| formula | space group | system | theory | remark | result |
|---|---|---|---|---|---|
| triclinic CsSr₄VSb₂O₁₃ | No. 1 | absolute temperature 300 K | ML-r2SCAN | - | isotopically pure lattice thermal conductivity 1.10 W/(m K) |
| cubic MgCoSb₆ | No. 201 | - | ML-PBEsol + SOC | - | phonon-limited resistivity at 300 K 72 μΩ cm |
| film of Si(111) on Bi₁₂GeO₂₀(110) | - | - | ML-r²SCAN+rVV10 with HSE06 band edges | - | valence offset (film less substrate) 1.75 eV |
| monoclinic MgWMoN₄ | No. 10 | - | ML-r2SCAN | - | mean linear thermal expansion at 300 K 4.5 ppm/K |
| (111) triclinic AgMnPO₄ surface | No. 2 | from the bulk band edges | ML-r²SCAN+U | - | ionization energy 5.85 eV |
| cubic Pa₆GaSi | No. 225 | - | ML-r2SCAN | - | estimated band gap 0.00 eV |
| orthorhombic LiCe₂N₃ | No. 63 | - | ML-HSE06 | - | estimated band gap 1.76 eV |
| In0.125Ga0.875As0.1875Sb0.8125/In0.4375Al0.375Ga0.1875As on InP(001) | - | - | ML-HSE06 + SOC | this method failed a lab check | electron barrier from the first layer into the second -0.25 eV |
| orthorhombic Bi₃S₄ | No. 65 | - | ML-r2SCAN | - | estimated band gap 0.00 eV |
| trigonal RbK₂YbV₂O₈ | No. 164 | - | ML-HSE06, on the structure from r²SCAN | - | electronic permittivity in HSE06 2.99 |
| Tm3AlO6 | P21/c | O vacancy | ML-HSE06 | further charges may be stable; 4f levels left out | transition level above valence band (+1/0) 4.30 eV |
| N in Pt at 450 K | - | - | ML-r2SCAN | - | free energy of segregation to grain boundaries -0.43 eV |